Sn (110) on top of Ta (110) / ML-r²SCAN+rVV10 / ΔΦ (Sn relative to Ta) -0.44 eV
Cr (100) on top of CoSi₂ (110), coincidence cell 2 / ML-r²SCAN+rVV10 / ΔΦ (Cr relative to CoSi₂) -1.22 eV
Hf₅Al₃N (0001) on top of Cr₃Si (100) / ML-r²SCAN+rVV10 / ΔΦ (Hf₅Al₃N relative to Cr₃Si) -0.20 eV
NbPd₃ (112) on top of TiSi₂ (021) (Cmcm) / ML-r²SCAN+rVV10 / ΔΦ (NbPd₃ relative to TiSi₂) 0.00 eV